Estimated by a model fitted to DFT

compound; space group; system; theory; remark; result
polar orthorhombic HfO2; Pca2_1, #29; N(i)–Si(Hf); surrogate HSE06; -; association energy for Si(Hf)^{×} + N(i)′ → (Si(Hf)-N(i))′ (positive = bound) 1.13 eV
3C-SiC; -; C-vacancy-assisted migration of C-site Mn, q = +1; ML-r2SCAN; -; migration barrier 5.53 eV
monoclinic ZrO2; P21/c; K on Zr's site next to Y on Zr's site; surrogate HSE06; shallow levels aren't counted; transition level ε(0/2-) measured from the VBM 1.23 eV
theta-Al2O3; C2/m; interstitial Fe next to interstitial Mn; ML-estimated HSE06; shallow levels aren't counted; transition level ε(5+/4+) measured from the VBM 0.45 eV
cubic Sc2O3; Ia-3; N on O's site next to Zn on Sc's site; surrogate HSE06; -; association energy for N(O)^{••••} + Zn(Sc)′ → (N(O)-Zn(Sc))^{•••} (positive = bound) 2.56 eV
wurtzite AlN; -; V(Al)–Li(Al); ML-HSE06; shallow levels aren't counted; transition level ε(4-/5-) measured from the VBM 3.8 eV
α-GaN; -; O(i)–Cd(Ga); surrogate HSE06; shallow levels aren't counted; acceptor ionization energy (0/-) 1.19 eV
alpha-quartz SiO2; P3_221, #154; C(i)–Sn(Si); surrogate HSE06; -; association energy for Sn(Si)^{×} + C(i)^{•} → (Sn(Si)-C(i))^{•} (positive = bound) 0.59 eV